Formula  Symmetry  Method  Bulk modulus B_0 [GPa]
Mg3Pd13  Amm2  ML-PBEsol  164